Estimated by a model fitted to DFT

With ML-predicted r2SCAN+rVV10, we obtain for a film of ZrSiS(001) on ErAs(100) an ideal work of separation of 0.71 J/m^2.
Calculations on a film of TaNi$_2$(110) on CdF$_2$(111) with ML-predicted r2SCAN+rVV10 (remark: this method failed a lab check: work of separation) yield an ideal work of separation of 1.47 J/m^2.